Estimates for ideal, clean interfaces

{"formula": "gold (111) on barium triselenide (001)", "xc": "surrogate r²SCAN+rVV10", "remark": "this method failed a lab check: work of separation", "interfacial work of separation [J m⁻²]": 0.78}
{"formula": "indium (001) on orthorhombic barium titanate (100)", "xc": "surrogate r²SCAN+rVV10", "remark": "this method failed a lab check: work of separation", "interfacial work of separation [J m⁻²]": 0.7}
{"formula": "Pnma PbBi2S4(001) on Fm-3m Ba2MgWO6(110)", "xc": "surrogate r²SCAN+rVV10", "interfacial work of separation [J m⁻²]": 0.5}
{"formula": "silver bromide (110) on AlInN₂ (100) [wurtzite (11-20)]", "xc": "surrogate r²SCAN+rVV10", "interfacial work of separation [J m⁻²]": 1.05}
{"formula": "BaZrN₂ (001) on YCuO₂ (11-20)", "xc": "surrogate r²SCAN+rVV10", "interfacial work of separation [J m⁻²]": 1.38}
{"formula": "zinc rhodium oxide (100) on InGaSb₂ (100) [zincblende (110)]", "xc": "surrogate r²SCAN+rVV10", "interfacial work of separation [J m⁻²]": 1.72}
{"formula": "P-6m2 MoP(10-11) on Cmcm YGe3(010)", "xc": "surrogate r²SCAN+rVV10", "interfacial work of separation [J m⁻²]": 2.74}
{"formula": "aluminum phosphide (110) on ScPtSb (110)", "xc": "surrogate r²SCAN+rVV10", "interfacial work of separation [J m⁻²]": 1.33}
{"formula": "NbIr (101) on Mo₃Ga (100)", "xc": "surrogate r²SCAN+rVV10", "interfacial work of separation [J m⁻²]": 4.94}
{"formula": "P63/mmc Ru(0001) on Pnma IrGe(001)", "xc": "surrogate r²SCAN+rVV10", "interfacial work of separation [J m⁻²]": 3.79}
{"formula": "Al₃Sc (111)/tantalum pentoxide (100) stack", "xc": "surrogate r²SCAN+rVV10", "remark": "this method failed a lab check: a work of adhesion's change between two substrates", "interfacial work of separation [J m⁻²]": 1.32}
{"formula": "RbLuSe₂ (10-11) on RbLaS₂ (10-11)", "xc": "surrogate r²SCAN+rVV10", "interfacial work of separation [J m⁻²]": 0.52}